Approximate values: calculated results with some random noise added.

Evaluating the electron SBH shift for the B-for-Si substitution at plane 4, site 1 (4-fold coordinated by Si) in a-Ti0.50Si0.50-on-Si contact sample 6 with approximate r²SCAN (VASP, relaxed) gives about 0.69 eV.
Applied to a Cl-on-O substitution next to a Sr-on-Zr substitution (Cl_O–Sr_Zr) in monoclinic ZrO2 (P21/c), approximate HSE gives the metastable acceptor level (0/1-) below E_c as about 4.53 eV.
Our approximate HSE estimate of the segregation energy from bulk In0.5Ga0.5P for the Sn-for-Ga or Sn-for-In substitution at the heterointerface of In0.5Ga0.5P on (001)-oriented GaAs (impurity sheet density 1.56×10¹⁴ cm⁻²) is about -0.1 eV.
Density functional theory with approximate HSE puts the double donor level (2+/1+) below E_c for a F-on-O substitution next to F in an interstitial position (F_O–F_i) in m-ZrO2 (remark: F_O–F_i(+2) can rearrange into a lower defect; F_O–F_i can rearrange into a lower defect) at 4.9 eV.
The predicted segregation energy from bulk Si0.75Ge0.25 for the Si-on-Si0.75Ge0.25(001) heterojunction with Se incorporated on an interfacial Ge or Si lattice site (impurity sheet density 1.66×10¹⁴ cm⁻²) (remark: the alloy is an ordered stand-in), using approximate HSE, is -0.06 eV.
In approximate PBE0, the double donor level (2+/1+) above E_v associated with a Zr-on-Y substitution next to the O self-interstitial (Zr_Y–O_i) in C-type Y2O3 is 1.06 eV.
The entry for the HfNCl/PtSe2 vdW heterojunction (remark: this method failed a lab check: barrier for holes) records the approximate r²SCAN+rVV10 with HSE06 band edges E_v(bottom layer) - E_v(top layer) as about 1.38 eV.
